- monoclinic Sc$_{12}$Ge$_2$Sb$_4$P$_3$Se$_3$ (P2/m): ML-DFT-r2SCAN plasma frequency 2.79 eV
- P4AuNbN2 (P-6m2): ML-DFT-r2SCAN plasma frequency 2.13 eV
- orthorhombic Pd$_8$Cu$_4$FeMn$_3$ (Pmmm): ML-DFT-r2SCAN plasma frequency 4.43 eV
- orthorhombic Sn$_4$Ag$_3$Al$_3$Ca$_4$Sb$_4$ (Pmm2): ML-DFT-r2SCAN plasma frequency 2.67 eV
- ScMg2Co9 (R-3m): ML-DFT-r2SCAN plasma frequency 4.23 eV
- Ba3Mg2In (P63/mmc): ML-DFT-r2SCAN plasma frequency 2.17 eV
- orthorhombic La$_3$ZnO$_4$Sb$_3$ (Amm2): ML-DFT-r2SCAN plasma frequency 3.55 eV
- Hf2AlGa4Si (I-4m2): ML-DFT-r2SCAN plasma frequency 4.33 eV
- Ti3CaGa8 (R3m): ML-DFT-r2SCAN plasma frequency 2.51 eV
- MgCo6Al (P4/mmm): ML-DFT-r2SCAN plasma frequency 5.53 eV
- Mg3Au4Al7 (C2/m): ML-DFT-r2SCAN plasma frequency 5.28 eV
- tetragonal InCa$_8$ (I4/mmm): ML-DFT-r2SCAN plasma frequency 2.82 eV
- orthorhombic Mn$_3$Sr$_2$Ge$_5$ (Ibam): ML-DFT-r2SCAN plasma frequency 2.11 eV
- Ni4Sb6Pt5Rh3Au2 (Amm2): ML-DFT-r2SCAN plasma frequency 3.32 eV
- CeRuSc2 (Pnma): ML-DFT-r2SCAN plasma frequency 1.55 eV
- Li4La2Eu5H12Pt4 (P4/mmm): ML-DFT-r2SCAN plasma frequency 1.17 eV